# Machine-learning estimates for real and hypothetical materials

Calculations on Fe3Si8 in C2/m, no. 12 with ML-r2SCAN meta-GGA yield a universal anisotropy index of 0.244.
Calculations on NbCoO4 in P2/c, no. 13 with ML-r2SCAN+U yield a universal anisotropy index of 0.45.
With ML-r2SCAN meta-GGA, we obtain for As6CrGe2S14 in P212121, no. 19 a universal anisotropy index of 1.09.
Calculations on In3CuTi8 in P4/mmm, no. 123 with ML-r2SCAN meta-GGA yield a universal anisotropy index of 2.76.
Calculations on SnHgAg2Se3S in Cm, no. 8 with ML-r2SCAN+rVV10 yield a universal anisotropy index of 1.61.
With ML-r2SCAN+rVV10, we obtain for MgScPdZn in R3m a universal anisotropy index of 1.33.
Calculations on Y3Ra2Te6 in C2/m, no. 12 with ML-r2SCAN+rVV10 yield a universal anisotropy index of 1.31.
With ML-r2SCAN meta-GGA, we obtain for Au2Hf in P6222, no. 180 a universal anisotropy index of 0.67.
Calculations on S12H8MnN2O4 in C2/c, no. 15 with ML-r2SCAN+rVV10 yield a universal anisotropy index of 1.84.
With ML-r2SCAN meta-GGA, we obtain for Zn6Mn6Ce in P6/mmm, no. 191 a universal anisotropy index of 0.103.
With ML-r2SCAN meta-GGA, we obtain for Zn2Ni2GaBi in P-1 a universal anisotropy index of 1.41.
With ML-r2SCAN+U, we obtain for Ba2AsHfO6 in Fm-3m, no. 225 a universal anisotropy index of 0.118.
With ML-r2SCAN meta-GGA, we obtain for Pd2Sn5Co2Ta4Mg2 in P1, no. 1 a universal anisotropy index of 0.101.
With ML-r2SCAN meta-GGA, we obtain for BaSc2P4O14 in P-1, no. 2 a universal anisotropy index of 1.03.
With ML-r2SCAN+rVV10, we obtain for In3TlS5 in P2/m, no. 10 a universal anisotropy index of 1.06.
With ML-r2SCAN meta-GGA, we obtain for LaPd3Mg2 in Cmmm a universal anisotropy index of 0.62.
Calculations on RuPdBaO6 in P312, no. 149 with ML-r2SCAN meta-GGA yield a universal anisotropy index of 1.49.
With ML-r2SCAN+rVV10, we obtain for SbY3Te2 in I4/mmm, no. 139 a universal anisotropy index of 2.79.
With ML-r2SCAN meta-GGA, we obtain for Pt2CoMgLa6 in Cm, no. 8 a universal anisotropy index of 0.67.
With ML-r2SCAN meta-GGA, we obtain for Sr2Mn3Ga4Al in P-4m2 a universal anisotropy index of 0.214.
With ML-r2SCAN+rVV10, we obtain for Bi5Ba8Br in I-4, no. 82 a universal anisotropy index of 0.41.
With ML-r2SCAN meta-GGA, we obtain for BiSnSc4Se2 in P2/m, no. 10 a universal anisotropy index of 0.74.
Calculations on Sn2Mn3Se2 in R-3m, no. 166 with ML-r2SCAN meta-GGA yield a universal anisotropy index of 0.227.
Calculations on C10H18Br2O2 in P-1, no. 2 with ML-r2SCAN+rVV10 yield a universal anisotropy index of 2.22.